Compound & Space group & Theory & V/N [Å³ per atom] \\
\hline
tetragonal InMoN2 & P4_2/mmc & ML-optB86b-vdW & 14.2 \\
orthorhombic Sr4Y2Mg9In12 & Pbca & ML-DFT (r2SCAN) & 26.4 \\
triclinic ZnGeS3 & P-1 & ML-hybrid DFT (HSE06) & 23.5 \\
orthorhombic TiTa6Mo5 & Cmmm & ML-r2SCAN+rVV10 & 16.7 \\